Neural-network predictions for known or invented materials (not simulated directly).

* amorphous Sr0.87Al0.13O1.06: ML-r²SCAN (remark: a learned potential made the glass) ε(0) 13.3
* amorphous Mg0.27Sn0.25Si0.25In0.23O1.61: ML-r²SCAN (remark: a learned potential made the glass) ε(0) 11.1
* amorphous Ge0.09Te0.28S0.63: ML-r²SCAN (remark: a learned potential made the glass) ε(0) 12.0
* amorphous Ge24As6Se70: ML-r²SCAN (remark: a learned potential made the glass) ε(0) 8.0
* amorphous Al0.83Sc0.09Hf0.08O1.54: ML-r²SCAN (remark: a learned potential made the glass) ε(0) 10.3
* amorphous La86Mg14 oxide: ML-r²SCAN (remark: a learned potential made the glass) ε(0) 25.7
* amorphous Sb0.62Se0.38: ML-r²SCAN (remark: a learned potential made the glass) ε(0) 39.4
* amorphous Al88Hf12 oxide: ML-r²SCAN (remark: a learned potential made the glass) ε(0) 9.8
* amorphous Si40Al32Y28 oxide: ML-r²SCAN (remark: a learned potential made the glass) ε(0) 8.9
* amorphous Sb49Te35W16 oxide: ML-r²SCAN (remark: a learned potential made the glass) ε(0) 18.8
* amorphous Al0.91La0.05Si0.04O1.52: ML-r²SCAN (remark: a learned potential made the glass) ε(0) 9.3
* amorphous Mo77Al15Zr8 oxide: ML-r²SCAN (remark: a learned potential made the glass) ε(0) 11.0
* amorphous Ag0.06Sb0.52Te0.42: ML-r²SCAN (remark: a learned potential made the glass) ε(0) 41.8
* amorphous aluminum silicon oxynitride (Si/(Al+Si) = 0.31, N/(N+O) = 0.4): ML-r²SCAN (remark: a learned potential made the glass) ε(0) 8.6
* amorphous Ge34S50Se16: ML-r²SCAN (remark: a learned potential made the glass) ε(0) 6.75
* amorphous Ge34As7Te59: ML-r²SCAN (remark: a learned potential made the glass) ε(0) 26.5
* amorphous La34Mg27Si24Sr15 oxide: ML-r²SCAN (remark: a learned potential made the glass) ε(0) 14.8
* amorphous La0.43Ta0.29Ba0.28O1.65: ML-r²SCAN (remark: a learned potential made the glass) ε(0) 18.9
* amorphous Si0.1As0.32Sb0.29Se0.29: ML-r²SCAN (remark: a learned potential made the glass) ε(0) 19.4
* amorphous Ge0.79Lu0.21O1.9: ML-r²SCAN (remark: a learned potential made the glass) ε(0) 8.6
* amorphous Si0.5Zr0.24Ga0.22Nb0.04O1.91: ML-r²SCAN (remark: a learned potential made the glass) ε(0) 8.2
* amorphous Sn0.48In0.31Ga0.21Ox: ML-r²SCAN (remark: a learned potential made the glass) ε(0) 14.6
* amorphous La0.51Hf0.49O1.75: ML-r²SCAN (remark: a learned potential made the glass) ε(0) 22.4
* amorphous Al68Ni32 oxide: ML-r²SCAN (remark: a learned potential made the glass) ε(0) 9.6